crystal	space group	method	shear elastic modulus [GPa]
Ti4Rh3B6	P-6m2	ML-r²SCAN	132
IrHfSi	Pnma	ML-r²SCAN	119
Ga2Ta12N3O	I4/mcm	ML-r²SCAN	121
Sr2ScIr4Al3	P-4m2	ML-r²SCAN	44.1
Ir4Os3Co	R3	ML-r²SCAN	203
PtZn2Ga	P63/mmc	ML-r²SCAN	49
AlWO4	Pbcn	ML-r²SCAN	135
Sc2CoVO6	R3m	ML-r²SCAN	68
HfCd2O4	C2/m	ML-r²SCAN	34.2
In2Nb2Ti4N	R-3m	ML-r²SCAN	61
Ho2GaSn7Ir5Pt3	P-4m2	ML-r²SCAN	38.1
Bi4In4Ba2P	I-43m	ML-r²SCAN+rVV10	12.7
Sn6NiBa	R-3m	ML-r²SCAN	21.5
CoErC2	Immm	ML-r²SCAN	112
TaHf2MnN5	Cmcm	ML-r²SCAN	129
Ta2Ti2B6W3	P42/mmc	ML-r²SCAN	212
Hf3Mo2Ag	P4/mmm	ML-r²SCAN	44.1
IrSrSi	R-3m	ML-r²SCAN	28.0
Co9Fe4Ga4Nb2	P4/mmm	ML-r²SCAN	100
W4Rh3Mn3O18	R3	ML-r²SCAN+U	77
Rh2RuNi4Cu	P1	ML-r²SCAN	93
NbFeF8	P21	ML-r²SCAN+rVV10	22.3
Ba4Se3	Pm-3m	ML-r²SCAN	16.6
MoMn2Pd9	P4/mmm	ML-r²SCAN	70